Estimates from a network trained on simulations for materials that may not exist (not simulated directly)

ML-r²SCAN+rVV10 with HSE06 band edges run on P63/mmc Al5C3N(0001) on R-3m Cs2O(0001) finished: valence band offset ΔE_v (positive if lower in Cs₂O) = -1.71 eV
ML-r²SCAN+rVV10 with HSE06 band edges run on AlN(112̄0) on a Ba₃As₂O₈(011̄2) substrate finished: valence band offset ΔE_v (positive if lower in Ba₃As₂O₈) = 1.80 eV
ML-r²SCAN+rVV10 with HSE06 band edges run on Si₂N₂O(100) on a tetragonal BaTiO₃(110) substrate finished: valence band offset ΔE_v (positive if lower in BaTiO₃) = 0.27 eV
ML-r²SCAN+rVV10 with HSE06 band edges run on CaZn₂As₂(0001) on a MgCl₂(0001) substrate finished: valence band offset ΔE_v (positive if lower in MgCl₂) = 4.93 eV
ML-r²SCAN+rVV10 with HSE06 band edges run on P4/mbm KAlF4(001) on Fm-3m KI(100) finished: valence band offset ΔE_v (positive if lower in KI) = -3.06 eV
ML-r²SCAN+rVV10 with HSE06 band edges run on GaF₃(011̄2) on a monoclinic BiVO₄(010) substrate finished: valence band offset ΔE_v (positive if lower in BiVO₄) = -3.13 eV
ML-r²SCAN+rVV10 with HSE06 band edges run on Ba₄Ta₂O₉(0001) on a SrTiO₃(100) substrate finished: valence band offset ΔE_v (positive if lower in SrTiO₃) = 0.64 eV
ML-r²SCAN+rVV10 with HSE06 band edges run on InSe(0001) (P6₃/mmc) on a PbI₂(0001) [4H polytype] substrate finished: valence band offset ΔE_v (positive if lower in PbI₂) = 0.89 eV
ML-r²SCAN+rVV10 with HSE06 band edges run on MgF₂(110) on a PbSe(110) substrate finished: valence band offset ΔE_v (positive if lower in PbSe) = -6.27 eV
ML-r²SCAN+rVV10 with HSE06 band edges run on P-4m2 InGaP2(100) [zincblende (110)] on I4/mmm Ca4Bi2O(001) finished: valence band offset ΔE_v (positive if lower in Ca₄Bi₂O) = -1.09 eV
ML-r²SCAN+rVV10 with HSE06 band edges run on LiCl(100) on a K₂HgO₂(001) substrate finished: valence band offset ΔE_v (positive if lower in K₂HgO₂) = -3.06 eV
ML-r²SCAN+rVV10 with HSE06 band edges run on Fm-3m Ar(100) on Amm2 La4O4Se3(100) finished: valence band offset ΔE_v (positive if lower in La₄O₄Se₃) = -6.32 eV